- YV2(211) surface (space group Fd-3m): ML-r2SCAN+rVV10 work function 3.37 eV
- ZnY2O4 (space group Pnma), vacant O site: ML-HSE06 (remark: further charges may be stable) transition level above valence band (+1/0) 3.13 eV
- a-Pb-Zr-O (cation ratio Pb:Zr = 63:37): ML-r2SCAN+rVV10 (remark: a learned potential made the glass) formation energy -2.31 eV/atom
- Be2Fe3MoIr2 (space group Fmmm): ML-r²SCAN shear modulus 94 GPa